Surrogate-model predictions for materials that may not exist

We ran ML-DFT-r2SCAN on an orthorhombic ZnCdAuPt3As3(301) slab in C2221 and found that its surface energy σ is 0.95 J/m².

When a triclinic Ca2AsVO6(1-10) slab in P1 is calculated with ML-r²SCAN+rVV10, the surface energy σ is 0.82 J/m².

When a triclinic Ca2Ge2Ti15(1-20) slab in P1 is calculated with ML-DFT-r2SCAN, the surface energy σ is 1.57 J/m².

When a monoclinic NpBa2K2O6(131) slab in C2/m is calculated with ML-DFT-r2SCAN, the surface energy σ is 0.45 J/m².

When a tetragonal AuPd3Zr8(203) slab in P4/mmm is calculated with ML-DFT-r2SCAN, the surface energy σ is 1.77 J/m².

When the (10-1) surface plane of monoclinic SeF6 (selenium(VI) fluoride) in C2/m is calculated with ML-r²SCAN+rVV10, the surface energy σ is 0.11 J/m².

We ran ML-DFT-r2SCAN on an orthorhombic Ti5SbMo4C7(113) slab in Amm2 and found that its surface energy σ is 1.69 J/m².

We ran ML-DFT-r2SCAN on the (001) surface of Mn2Co3Al4 in C2/m and found that its surface energy σ is 1.93 J/m².